| Formula | Symmetry | System | Functional | Defect formation energy [eV] |
|---|---|---|---|---|
| KNiPb$_{4}$ | I4/mcm, no. 140 | neutral vacancy on the Ni sublattice (V$_{Ni}$), Ni-rich | ML-DFT (r2SCAN) | 0.2 |
| LiIO$_{3}$ | P2$_{1}$2$_{1}$2$_{1}$, no. 19 | neutral vacancy on the I sublattice (V$_{I}$), I-rich | ML-r2SCAN+rVV10 | 4.4 |
| HgTl$_{2}$Te$_{4}$ | I$\bar{4}$, no. 82 | neutral vacancy on the Te sublattice (V$_{Te}$), Te-rich | ML-r2SCAN+rVV10 | 1.2 |
| TiIrAs | F-43m | neutral As vacancy, As-rich | ML-DFT (r2SCAN) | 4.6 |
| MgInCrS$_{4}$ | Imma, no. 74 | neutral vacancy on the S sublattice (V$_{S}$), S-rich | ML-HSE06+D3 | 3.2 |
| Y$_{2}$TeO$_{6}$ | Pca2$_{1}$, no. 29 | neutral vacancy on the O sublattice (V$_{O}$), O-rich | ML-DFT (r2SCAN) | 2.8 |
| LaTaN$_{3}$ | P2$_{1}$/c, no. 14 | neutral vacancy on the N sublattice (V$_{N}$), N-rich | ML-DFT (r2SCAN) | -0.1 |
| LaHf$_{4}$N$_{6}$ | Cmcm, no. 63 | neutral vacancy on the La sublattice (V$_{La}$), La-rich | ML-DFT (r2SCAN) | 3.3 |
| ZnTiN$_{2}$ | R$\bar{3}$m, no. 166 | neutral vacancy on the N sublattice (V$_{N}$), N-rich | ML-DFT (r2SCAN) | 1.5 |
| ZnCo$_{3}$Pt$_{2}$ | Fmmm, no. 69 | neutral vacancy on the Zn sublattice (V$_{Zn}$), Zn-rich | ML-DFT (r2SCAN) | 1.7 |
| CdBa$_{2}$O$_{4}$ | I4$_{1}$/amd, no. 141 | neutral vacancy on the Ba sublattice (V$_{Ba}$), Ba-rich | ML-r2SCAN+U | 7.6 |
| Hf$_{3}$Co$_{2}$ | C2/m, no. 12 | neutral vacancy on the Co sublattice (V$_{Co}$), Co-rich | ML-DFT (r2SCAN) | 1.4 |
| Ba3SrLa4Rh8N8 | P-6m2 | neutral N vacancy, N-rich | ML-DFT (r2SCAN) | 1.9 |
| B4C | Cmc21 | neutral C vacancy, C-rich | ML-DFT (r2SCAN) | 2.5 |
| Bi$_{2}$Te$_{2}$S | R$\bar{3}$m, no. 166 | neutral vacancy on the Te sublattice (V$_{Te}$), Te-rich | ML-r2SCAN+rVV10 | 1.8 |
| Cu$_{2}$GeTe$_{2}$S | Cc, no. 9 | neutral vacancy on the S sublattice (V$_{S}$), S-rich | ML-r2SCAN+rVV10 | 2.0 |